Surrogate-model predictions (not simulated directly):

We ran ML-r2SCAN+rVV10 on C20H12FeSe2O4 (C2/c) (remark: without LO-TO splitting) and found that its highest zone-center phonon frequency is 3245 cm⁻¹. When H4MgN12P6 (Cmce, No. 64) is calculated with ML-DFT-r2SCAN, the formation energy is -0.62 eV per atom. We ran ML-r2SCAN+rVV10 on Ba3FeBi3S12F5 (P-1) (at 300 K) and found that its isotopically pure lattice thermal conductivity is 0.87 W/(m K). When a Bi3C7K(10-10) slab (P6/m, No. 175) is calculated with ML-DFT-r2SCAN, the work function is 3.21 eV.